Surrogate-model predictions for real and hypothetical materials.

According to ML-optB86b-vdW, Ag3Ga4LiTe4Se4 [P-1] has a predicted bandgap of 0.57 eV.
At the ML-r2SCAN level, HfZrGa2 [Amm2] shows a predicted bandgap of 0.00 eV.